Estimated by a model fitted to DFT

diamond cubic Si [Fd-3m], P on Si's site next to interstitial C by estimated HSE06 → association energy for P_Si⁺ + C_i⁰ -> (P_Si–C_i)⁺ (energy cost of separating the pair) 0.42 eV
α-alumina [R-3c], interstitial manganese atom neighboring a lanthanum atom occupying an aluminum lattice site by estimated HSE06 → association energy for La_Al⁰ + Mn_i⁻ -> (La_Al–Mn_i)⁻ (energy cost of separating the pair) 0.48 eV
anatase titanium dioxide [I4_1/amd], zinc atom occupying a titanium lattice site neighboring a magnesium atom occupying a titanium lattice site by ML-HSE06 → association energy for neutral defects (energy cost of separating the pair) 0.82 eV
GaN (gallium nitride), hafnium atom occupying a gallium lattice site neighboring a germanium atom occupying a gallium lattice site by ML-HSE06 → association energy for Ge_Ga⁺ + Hf_Ga⁺ -> (Ge_Ga–Hf_Ga)²⁺ (energy cost of separating the pair) -0.44 eV
wurtzite beryllium oxide [P6_3mc], interstitial cobalt atom neighboring a tungsten atom occupying a beryllium lattice site by ML-HSE06 → association energy for W_Be⁺ + Co_i⁺ -> (W_Be–Co_i)²⁺ (energy cost of separating the pair) -0.06 eV
m-hafnium oxide, hafnium vacancy neighboring an yttrium atom occupying a hafnium lattice site by ML-HSE06 → association energy for Y_Hf⁻ + V_Hf²⁻ -> (Y_Hf–V_Hf)³⁻ (energy cost of separating the pair) 0.09 eV
4H-silicon carbide, tin atom occupying a silicon lattice site neighboring a rhenium atom occupying a silicon lattice site by surrogate HSE06 → association energy for Re_Si⁰ + Sn_Si⁰ -> (Re_Si–Sn_Si)⁰ (energy cost of separating the pair) 0.04 eV
GaAs (gallium arsenide), arsenic vacancy neighboring a titanium atom occupying a gallium lattice site by ML-predicted HSE06 → association energy for neutral defects (energy cost of separating the pair) 0.99 eV